Estimates, from a fitted model

Columns: ML-estimated hardness H [HV]; ML-estimated Debye temperature [K]
CsPtAgS3 = 161 152
SrLaCuS3 = 270 281
MgVSeS2 = 308 288
Hf2SiC = 696 410
KLi2PO4 = 298 498
Fe1.002Pt0.0496Ni0.9434Cu0.004Co0.002 = 202 415
ZrC2 (C2/c, #15) = 1971 642
Sr5SiB2 = 260 226
YNbS4 = 276 298
ZrWN2 = 2131 552
Yb3Y5O12 = 1029 440
Hf3SiC2 = 647 461
B3Ir7 = 1023 295
Mn5GaB2 = 1007 533
Ca0.8845Ba0.0466Cu2.061Al0.008 = 366 272
HoMgCo = 323 247
EuZrWC3 = 1529 420
Nb0.1V0.9 = 319 357
AuNbZr = 446 261
Ag2O0.05S0.95 = 31.3 152
Co6Cu6In5Ti3 = 518 304
TaBO = 1931 543
Mo3Dy2 = 379 255
AlTcB2 = 1547 692